Estimates, from a fitted model

For each compound: ML-estimated atomic volume Ω [Å³]; ML-estimated melting point T_m [K]
O11H7Mg5 is 8.4 1042
KHoP4O12 is 13.5 1222
P6/mmm KIn9Pd2 is 24 780
Rb2Cd5Sb4 is 31 897
HfRb2PbS4 is 28 1345
MgCo2H2Cl6O20 is 13.0 507
NaLa3SiSe7 is 26 1473
ZnV2P2H2O10 is 10.3 1280
TlTe3H3ClO2 is 20 553
B17H17La2 is 10.2 929
NaGaGeO4 is 14.0 1346
NaH6NO6 is 9.7 414
Sr3LiTaN2 is 23 1259
NiI2O4 is 15.3 972
IrPb2S2ClO8 is 14.9 1051
Er2WBr2O5 is 17.2 1654
CoI3 is 34 564
Eu6InS3Cl2O11 is 15.6 1608
Li5AuSe12 is 22 750
Sr6Ge2NF is 27 1553
KLu2InP2S10 is 24 1213
RbFeH2S2O9 is 12.5 807
KGaS2 is 25 1174
P2W3N15O15 is 15.6 550
Ce2CdTe2O2 is 24 1727
FeP3 is 13.9 1472
Ba9Zn4Cu2O14 (C2/m, no. 12) is 17.7 1564
Y3P3O14 (C2, no. 5) is 12.2 1788
Sr0.54Ca0.46RuO3 is 11.8 1776
Na6Cl4O is 21 973
Yb3I2Se4 is 29 1428
SiGa2O5 is 11.0 1792